Surrogate-model predictions

surrogate r²SCAN+rVV10 gives Fm-3m Pt(111) on R-3 La4Ti3O12(01-12) (remark: this method failed a lab check: work of separation) an interface separation energy of 1.28 J m-2.
surrogate r²SCAN+rVV10 predicts that Fm-3m K2Pt(110) on Pnma GdAlO3(001) has an interface separation energy of 0.9 J m-2.
surrogate r²SCAN+rVV10 predicts that RuAl$_{2}$(001) grown on Ge$_{2}$As$_{2}$Te$_{5}$(0001) has an interface separation energy of 1.26 J m-2.
surrogate r²SCAN+rVV10 predicts that MgB$_{2}$(0001) grown on Li(110) has an interface separation energy of 3.83 J m-2.